Surrogate-model predictions

{"compound": "hexagonal LaZn5(11-21)/cubic calcium oxide (100) interface", "method": "ML-predicted r2SCAN+rVV10", "remark": "this method failed a lab check: work of separation", "interfacial work of separation [J m⁻²]": 0.96}
{"compound": "cubic V3Sb(110)/cubic nickel monoaluminide (110) interface", "method": "ML-predicted r2SCAN+rVV10", "interfacial work of separation [J m⁻²]": 4.35}
{"compound": "rhombohedral bismuth(01-15)/tetragonal zinc fluoride (100) interface", "method": "ML-predicted r2SCAN+rVV10", "remark": "this method failed a lab check: work of separation", "interfacial work of separation [J m⁻²]": 0.3}
{"compound": "orthorhombic chromium monoboride (111)/rhombohedral PdCoO2(01-12) interface", "method": "ML-predicted r2SCAN+rVV10", "interfacial work of separation [J m⁻²]": 2.78}
{"compound": "tetragonal niobium tetratelluride (111)/cubic yttrium dodecaboride (111) interface", "method": "ML-predicted r2SCAN+rVV10", "interfacial work of separation [J m⁻²]": 1.62}
{"compound": "cubic LaRh2(110)/cubic gallium antimonide (110) interface", "method": "ML-predicted r2SCAN+rVV10", "remark": "this method failed a lab check: work of separation", "interfacial work of separation [J m⁻²]": 2.28}
{"compound": "rhombohedral Ge4As2Te7(0001)/cubic cadmium sulfide (111)B interface", "method": "ML-predicted r2SCAN+rVV10", "interfacial work of separation [J m⁻²]": 0.39}
{"compound": "Fd-3m YRh2(100) on Fm-3m Au(100)", "method": "ML-predicted r2SCAN+rVV10", "interfacial work of separation [J m⁻²]": 3.59}